Surrogate-model predictions

Q: What does ML-r2SCAN+rVV10 give for HfO₂(100) (polar orthorhombic hafnia type) with a Ba(110) overlayer (remark: this method failed a lab check: a work of adhesion's change between two substrates)?
A: The ideal work of separation is 1.3 J m⁻².